Values estimated by a neural network (not first-principles results):

amorphous Hf$_{16}$Nb$_{11.1}$Ta$_{3.7}$O$_{69.1}$ by ML-DFT-r2SCAN (remark: a learned potential made the glass) → static dielectric constant 19.8
amorphous Nb$_{15.9}$Sc$_{11.7}$Hf$_{10.2}$O$_{31.1}$N$_{31.1}$ by ML-DFT-r2SCAN (remark: a learned potential made the glass) → static dielectric constant 27.9
amorphous P77Zn23 oxide by ML-DFT-r2SCAN (remark: a learned potential made the glass) → static dielectric constant 5.62
amorphous B$_{14.8}$W$_{12.6}$Sn$_{4.1}$O$_{68.4}$ by ML-DFT-r2SCAN (remark: a learned potential made the glass) → static dielectric constant 7.32